Estimates, from a fitted model

Columns: ML-estimated bulk modulus K [GPa]; ML-estimated total thermal conductivity [W/mK]; ML-estimated Debye characteristic temperature [K]
OsSCl2: 28.4, 5.4, 178
Ag0.5Li0.5GaTe2: 36.5, 1.5, 190
AlRhAs: 141, 7.6, 307
Sr2Sb2S5: 34.9, 1.1, 236
In0.75Tl0.25Te0.99: 22.4, 0.49, 145
Ti3Ni5Br11: 21.3, 1.0, 169
ZrPIr (P-62m, no. 189): 215, 6.0, 349
Sr3V2F16: 49.0, 1.4, 325
CuPO3: 34.3, 2.1, 335
Co0.96O0.04: 183, 76, 436
TiBiPd: 101, 2.7, 206
Sm2Ag12Ge3H2O14: 83, 0.76, 235
Ba2NiSeO6: 92, 2.5, 351
Al0.93Cr1.07O3: 236, 8, 808
I2GeW: 26.6, 2.0, 137
SrSb (Fm-3m): 38.1, 1.8, 211